Machine-learning estimates, not calculations

| crystal | symmetry | case | functional | result |
|---|---|---|---|---|
| polar orthorhombic hafnium oxide | Pca21, orthorhombic | C substituting for Hf next to W substituting for Hf (C_Hf–W_Hf) | estimated HSE | association energy (positive means attraction) for (C_Hf–W_Hf)⁻⁸ formed from C_Hf⁻⁴ + W_Hf⁻⁴ -0.47 eV |
| α-Al2O3 | R-3c | Li on Al's site next to Sb on Al's site | surrogate HSE | association energy (positive means attraction) for (Li_Al–Sb_Al)⁰ formed from Li_Al⁻² + Sb_Al⁺² 2.12 eV |